Machine-learning estimates, not calculations

{"compound": "monoclinic HfO2", "space_group": "P21/c", "system": "interstitial N next to interstitial N", "method": "ML-predicted HSE", "E_bind (positive means attraction) for Fermi level at the conduction band minimum [eV]": -1.05}
{"compound": "4H-carborundum", "system": "Cl_C–Cl_C complex", "method": "estimated HSE", "E_bind (positive means attraction) for (Cl_C–Cl_C)²⁺ from Cl_C⁺ + Cl_C⁺ [eV]": 0.76}
{"compound": "diamond cubic elemental silicon", "system": "Al_Si–V_Si complex", "method": "ML-predicted HSE", "E_bind (positive means attraction) for (Al_Si–V_Si)⁰ from Al_Si⁻ + V_Si⁺ [eV]": 1.61}